Crystal	Space group	Case	Functional	Remark	Result
Au2GaZnZr	I-4m2	-	ML-DFT-r2SCAN	-	modulus of rigidity (G) 27.2 GPa
(01-18)-oriented Al3NO3 surface	R-3m	-	ML-r²SCAN+rVV10	-	VBM depth below vacuum 5.59 eV
crystalline Nb3WC4/a-ZrO2, with 2 O/nm² at the interface	-	-	ML-DFT-r2SCAN	a learned potential made the glass	work per unit area to separate the interface without relaxation 3.41 J m⁻²
amorphous Fe47Zr43Al10 oxynitride with 30% N	-	-	ML-r²SCAN+rVV10	a learned potential made the glass	formation energy relative to the pure elements -2.36 eV atom⁻¹
Ti3WMo2B4	Amm2	(100) surface	ML-RPBE	-	OH adsorption energy using the revised PBE functional of Hammer, Hansen and Nørskov -1.90 eV
monolayer SnS on Pt3Sn(111)	-	-	ML-r²SCAN+rVV10 with HSE06 band edges	this method failed a lab check	barrier height ΦBn 1.07 eV
amorphous Zn–Ge–W–In–O (13.1 at.% Zn, 12 at.% Ge, 6.5 at.% W, 4.7 at.% In and 63.7 at.% O)	-	-	ML-r²SCAN+rVV10	a learned potential made the glass	formation energy relative to the pure elements -1.83 eV atom⁻¹
Pt3Sn (111) on zinc oxide (11−20) (wurtzite type)	-	-	ML-r²SCAN+rVV10 with HSE06 band edges	-	barrier height ΦBn 0.44 eV
amorphous Nb–Sn–Ga–Al–O (17.1 at.% Nb, 7.9 at.% Sn, 4.7 at.% Ga, 1.9 at.% Al and 68.4 at.% O)	-	-	ML-r²SCAN+rVV10	a learned potential made the glass	density (d) 4.94 g cm⁻³
As4In2MgSi	P1	-	ML-DFT-r2SCAN	-	E_f -0.38 eV atom⁻¹
KNa3La4O8	I4/mmm	-	ML-DFT-r2SCAN	-	ε_inf 3.54
Ba6Au3O	Cmc21	(201) surface	ML-DFT-r2SCAN	-	electron work function 2.31 eV
Hf3CuZn12	P4/mmm	-	ML-DFT-r2SCAN	-	bulk resistivity at room temperature 16.9 μΩ·cm
PtPb4 on ZnSe(001)	-	-	ML-DFT-r2SCAN	-	specific interfacial energy 0.48 J m⁻²
H7La2Rh	C2/c	-	ML-DFT-r2SCAN	-	electron effective mass 0.95 m_0
interface between TiZn3 and InAlAs2 (001)	-	-	ML-DFT-r2SCAN	-	specific interfacial energy 0.50 J m⁻²
NaBa2PuO6	C2/m	-	ML-DFT-HSE06	-	estimated Eg 3.37 eV
Ge2N4Ti5W	P-3m1	-	ML-DFT-r2SCAN	-	modulus of rigidity (G) 118 GPa
WC-type ruthenium monoboride	-	neutral boron vacancy, B-rich growth conditions	ML-DFT-r2SCAN	-	defect formation energy 1.55 eV
C8H4Cl2N2	P1	-	ML-r²SCAN+rVV10	-	estimated Eg 3.31 eV
amorphous Sb78B18W4 oxide	-	-	ML-r²SCAN+rVV10	a learned potential made the glass	Young's modulus 65 GPa
orthorhombic Ru5Si3 (010)/pyroxene-type BiGaO3 (001) stack	-	-	ML-r²SCAN+rVV10	this method failed a lab check	interfacial work of separation 1.59 J m⁻²
YRu3	Pm-3m	(110) surface	ML-DFT-r2SCAN	-	electron work function 3.64 eV
Cd2LaPd	P3m1	-	ML-DFT-r2SCAN	-	estimated Eg 0.00 eV